{"compound": "trigonal TaN2 (tantalum dinitride)", "space_group": "P-3m1", "system": "(01-11) face", "method": "ML-r2SCAN", "surface energy [J/m²]": 0.40}
{"compound": "crystalline PtTa on amorphous HfO2 with 4.5 O/nm² between them", "method": "ML-r2SCAN", "remark": "a learned potential made the glass; this method failed a lab check", "effective work function [eV]": 4.57}